Formula; Space group; System; Functional; Remark; Result
intermetallic HfSc2; Fd-3m; -; ML-DFT-r2SCAN; -; predicted bandgap energy 0.0 eV
(11-23)-oriented Ge3MoO6 surface; R-3; -; ML-r²SCAN+U+rVV10; -; ionisation energy 5.5 eV
W(110)/Mo2N(001) (anti-anatase type) interface; -; -; ML-r²SCAN+rVV10; this method failed a lab check; interface separation energy 4.5 J/m^2
P2/c InTaO4(010)/Pnma MoO3(100) heterojunction; -; -; ML-r²SCAN+rVV10 with HSE06 band edges; -; ΔEv (film relative to the substrate) 1.7 eV
amorphous As79Y16La5 oxynitride with 28% N; -; -; ML-DFT-r2SCAN; a learned potential made the glass; per-atom formation energy -1.8 eV/atom
Ba4CoSb5; Pmmm; -; ML-r²SCAN+rVV10; -; bulk modulus K 38 GPa
Tb3P2Te; R3m; -; ML-PBEsol+SOC; -; ρ(300 K) 21 micro-ohm cm
RuC4O4F6; P-1; -; ML-r²SCAN+rVV10; -; electron band mass 12 m_e
BaNd2Mo4O16; C2/c; temperature: 300; ML-r²SCAN+D4; -; Tr(κL)/3 of the isotopically pure material at 300 K (BTE, r2SCAN functional) 1.4 W/(m·K)
SbTe2S6; C2/m; paired Te-on-S and S-on-Te antisites, charge: 0; ML-DFT-r2SCAN; -; defect formation energy E_form of a closely spaced antisite pair 0.3 eV
WPt6Zn; P4/mmm; -; ML-DFT-r2SCAN; -; predicted bandgap energy 0.0 eV
(001)-oriented GeTiO4 surface; I4_1/a; from the bulk band edges; ML-DFT-r2SCAN; -; ionisation energy 7.9 eV